MgSnN2 (I-42d), Li on Mg's site
functional: ML-DFT-HSE06
remark: further charges may be stable
transition level above valence band (0/-1): 0.70 eV